formula, space group, system, method, remark, result
NdIn10Cu2Pd15Au3, C2/m, -, ML-HSE06 hybrid DFT, 4f levels left out, predicted electronic band gap 0.0 eV
ThMn2Al10, Cmcm, -, ML-r2SCAN meta-GGA, -, plasma frequency 2.2 eV
Mo2Au2H(010), Cmce, -, ML-GGA-PBEsol, -, vacuum work function 5.0 eV
Sr3Pd6In2, Im-3m, -, ML-r2SCAN meta-GGA, -, formation energy from the elements -0.6 eV/atom
IrMo gate on HfSiO4, -, -, ML-r2SCAN meta-GGA, a learned potential made the glass, unrelaxed interfacial separation energy per unit area 1.6 J/m2
non-crystalline Si0.92Zr0.08O0.84N0.77, -, -, ML-r²SCAN with HSE06's shift, a learned potential made the glass; this method failed a lab check, predicted Tauc gap 3.9 eV
Fr3LuF6, I4/m, -, ML-r2SCAN meta-GGA, -, CBM effective mass 0.4 m0
bilayer TaSe2Cl2, -, -, ML-r²SCAN+rVV10, this method failed a lab check, reversible work of separation per unit interface area 0.23 J/m2
non-crystalline (HfO2)0.768(Al2O3)0.081(SiO2)0.086(ZrO2)0.065, -, -, ML-r²SCAN with HSE06's shift, a learned potential made the glass; this method failed a lab check, predicted Tauc gap 5.5 eV
NbCoTe5, I4/mmm, "Nb/Co site exchange, charge: 0", ML-r²SCAN+rVV10, -, formation energy of a close antisite pair 1.9 eV
CdAu2SnS4, P-42c, "Au and S on each other's sites, charge: 0", ML-r²SCAN+rVV10, -, formation energy of a close antisite pair 2.3 eV
BaMo2O7, P-6m2, at a temperature of 300 K, ML-r²SCAN+U, -, isotopically pure lattice thermal conductivity 1.9 W/(m·K)
K2Ni3Po4Ge3S6, Fddd, -, ML-r2SCAN meta-GGA, without LO-TO splitting, highest-frequency Γ mode without LO–TO splitting 395 cm⁻¹
Ti5AuGa4, P4/mmm, (201) surface, an ML model of the study of adsorption in HSE06+D4 (starting from r²SCAN's structures), -, ΔE_ads(HCOO) at the HSE06-D4 level -3.4 eV
Ba2Sc6Ti2Ge3O22, C2/c, -, ML-HSE06 hybrid DFT, -, high-frequency dielectric constant ε∞ 3.9
HfNi2B2, C2/c, -, ML-r2SCAN meta-GGA, -, incompressibility 234 GPa
Sc6Ge2PS3, C2/m, -, ML-r2SCAN meta-GGA, -, ρ(300 K) 22 μΩ-cm
MgCl2·H2O, Pnma, -, ML-HSE06 hybrid DFT, -, predicted electronic band gap 6.8 eV
V3Pt/6H-SiC (000-1), -, -, ML-r²SCAN with HSE06 band edges, this method failed a lab check, Schottky barrier to the conduction band 1.1 eV
K2Y2Zn2Po2Te5, Pm, -, ML-r2SCAN meta-GGA, -, formation energy from the elements -1.1 eV/atom
SrTeS3, Pna2_1, -, ML-r²SCAN+rVV10, -, effective mass of a hole (m*h) 0.5 m0
bcc V (110) on top of rhombohedral Ni3C (01-12), -, -, ML-r²SCAN+rVV10, this method failed a lab check, work of separation (WoS) 5.3 J/m2
Hf3Fe2Si3, P63/mcm, (0001) surface, ML-r2SCAN meta-GGA, -, vacuum work function 3.8 eV
C17H14N4OTe, P-1, -, ML-r²SCAN+rVV10, -, CBM effective mass 5 m0